{"compound": "cubic Tl₂KSbCl₆", "space_group": "Fm3̄m, cubic", "method": "ML-r2SCAN+rVV10", "m_h [m_0]": 2.65}
{"compound": "monoclinic C₃H₁₆Sb₂N₂O₈", "space_group": "C2/c, monoclinic", "method": "ML-r2SCAN+rVV10", "m_h [m_0]": 14.4}